Estimated by a model fitted to DFT

compound; symmetry; case; theory; result
SiC; -; 0 state of the interstitial In atom, 3C; ML-estimated r2SCAN; long-range migration barrier 2.11 eV
monoclinic HfO2; P21/c; Ta in place of one Hf atom paired with W in place of one Hf atom; ML-predicted HSE06; binding energy (positive if they attract) (between neutral defects) 0.11 eV